These calculated values have been blurred a little, so none is exact

approximate hybrid DFT (HSE06) run on sphalerite (ZnS), (Va_S–H_i) defect complex finished: (−/+) level's depth below the conduction band minimum = 0.21 eV
approximate hybrid DFT (HSE06) run on low quartz (SiO2), (H_i–H_i) defect complex (remark: the host may rearrange around H_i–H_i(-2)) finished: association energy for Fermi level at the conduction band minimum (positive if bound) = -0.74 eV
approximate hybrid DFT (HSE06) run on monoclinic HfO2 (space group P21/c), C on O's site next to Ta on Hf's site (remark: the host may rearrange around C_O–Ta_Hf(+5); C_O–Ta_Hf(+5) may not be converged) finished: (4+/5+) level relative to the valence band maximum = 1.87 eV
approximate hybrid DFT (HSE06) run on 2H-AlN, (Ge_Al–H_i) defect complex finished: (0/2+) level relative to the valence band maximum = 3.28 eV